Estimates, from a fitted model

# ML-estimated electrical resistivity [μΩ cm]; ML-estimated formation enthalpy [eV/atom]
Tb0.4Ho0.6 | 117 -0.07
Rh2AgSe2 | 134 -0.27
PrNiIr (P4/nmm) | 84 -0.52
Sc5Te2Ag2 | 111 -0.77
Al3Co17S7 | 119 -0.45
MnNiBi | 44.1 -0.12
PrGaSb2 | 77 -0.78
CuHfSi | 55 -0.64
CeO | 73 -3.16
RhRuSm4 | 133 -0.46
Pt2V4O | 255 -0.92
Rh3CeGe | 96 -0.83